Na₂O₇S₂ in Pnma was studied in ML-DD-r2SCANH, where its predicted band gap equals 10.7 eV. AlCa₂NbO₆ in R3 was studied in ML-DFT-HSE06, where its predicted band gap equals 5.2 eV. Within ML-DFT-HSE06, Ba₂P₄SiTi in F222 is found to have a predicted band gap of 1.0 eV. Within ML-DFT-HSE06, Tl2CaNb2O7 in R-3m is found to have a predicted band gap of 2.6 eV. CsNOSi in Pca2₁ was studied in ML-DFT-HSE06, where its predicted band gap equals 4.7 eV. Al₂N₅PZn₂ in P1 was studied in ML-DFT-HSE06, where its predicted band gap equals 4.6 eV. Within ML-DFT-HSE06, BeCa₄O₅ in I4 is found to have a predicted band gap of 5.5 eV. MoO₆TaV₂ in R3 was studied in ML-DFT-HSE06, where its predicted band gap equals 2.0 eV. P2Te3 in R-3m was studied in ML-DFT-HSE06, where its predicted band gap equals 0.1 eV. Within ML-DD-r2SCANH with spin-orbit coupling, Zn8TeS7 in F-43m is found to have a predicted band gap of 2.9 eV. Within an ML model of an optimally tuned hybrid with spin-orbit coupling, LiLuMo₃O₈ in P6₃mc is found to have a predicted band gap of 2.9 eV. Within an ML model of an optimally tuned hybrid with spin-orbit coupling, ClF₂₃Rb₆V₆ in Cm is found to have a predicted band gap of 4.9 eV. KO₃₈RhTe₃Ti₁₄ in P1 was studied in ML-DFT-HSE06, where its predicted band gap equals 2.4 eV. Within ML-PBE0, Cs2NpB2O7 in C2/c is found to have a predicted band gap of 4.7 eV. Within ML-GW (G0W0 from HSE06), CdLiOSe₄Sn in I4̄ is found to have a predicted band gap of 1.3 eV. Na4H2Se3 in P212121 was studied in ML-DFT-HSE06, where its predicted band gap equals 3.3 eV.